{"formula": "ScMo4Si2 (scandium molybdenum silicide)", "sg": "Pnnm", "xc": "ML-r2SCAN", "compression modulus [GPa]": 197}
{"formula": "La4Hf3In4 intermetallic", "sg": "Immm", "xc": "ML-r2SCAN", "compression modulus [GPa]": 59}